Surrogate-model predictions

Formula & Method & Remark & Result \\
\hline
cubic Au(110) on top of rhombohedral RbHoSe2(0001) & ML-predicted r2SCAN+rVV10 & this method failed a lab check: work of separation & ideal work of separation (W_sep) 0.43 J/m^2 \\
tetragonal Ba2Nb5O9(001) on top of cubic YMg(110) & ML-predicted r2SCAN+rVV10 & - & ideal work of separation (W_sep) 1.77 J/m^2 \\
Ga(010) on GaN(11−20) (wurtzite structure) & ML-predicted r2SCAN+rVV10 & this method failed its lab check & separation work 1.64 J/m^2 \\
orthorhombic TiGe2(111) on top of cubic HoTl(110) & ML-predicted r2SCAN+rVV10 & - & ideal work of separation (W_sep) 2.04 J/m^2 \\
hexagonal La(0001) on top of tetragonal CoSn2(101) & ML-predicted r2SCAN+rVV10 & - & ideal work of separation (W_sep) 2.43 J/m^2 \\
cubic ThRh3(110) on top of orthorhombic Ba2In2O5(100) & ML-predicted r2SCAN+rVV10 & this method failed a lab check: work of separation & ideal work of separation (W_sep) 3.77 J/m^2 \\
I41md NbAs(001) on Pbam Pb3O4(100) & ML-predicted r2SCAN+rVV10 & this method failed a lab check: work of separation & ideal work of separation (W_sep) 3.69 J/m^2 \\
interface between Mg(0001) and FeB-type TiSi(210) & ML-predicted r2SCAN+rVV10 & this method has passed no lab check, and failed one on pairs that react & separation work 1.65 J/m^2 \\
Fm-3m Au(100) on Fm-3m ZrC(100) & ML-predicted r2SCAN+rVV10 & - & ideal work of separation (W_sep) 2.45 J/m^2 \\
hexagonal Zr(10-10) on top of orthorhombic CrB(111) & ML-predicted r2SCAN+rVV10 & - & ideal work of separation (W_sep) 4.5 J/m^2 \\
Fd-3m YIr2(100) on Pm-3m TbMg(100) & ML-predicted r2SCAN+rVV10 & - & ideal work of separation (W_sep) 3.94 J/m^2 \\
orthorhombic SnWO4(010) on top of rhombohedral MgPSe3(0001) & ML-predicted r2SCAN+rVV10 & - & ideal work of separation (W_sep) 0.18 J/m^2 \\
Pt(111) on TaN-ended TaN(0001) (ε-TaN structure) & ML-predicted r2SCAN+rVV10 & this method has passed no lab check, and failed one on pairs that react & separation work 2.58 J/m^2 \\
cubic LaMg2(111) on top of hexagonal PtSn(10-10) & ML-predicted r2SCAN+rVV10 & - & ideal work of separation (W_sep) 2.49 J/m^2 \\
rhombohedral KDyS2(0001) on top of tetragonal ScVO4(100) & ML-predicted r2SCAN+rVV10 & - & ideal work of separation (W_sep) 0.33 J/m^2 \\
cubic FeCo(110) on top of rhombohedral Bi2Te3(0001) & ML-predicted r2SCAN+rVV10 & this method failed a lab check: work of separation & ideal work of separation (W_sep) 1.28 J/m^2 \\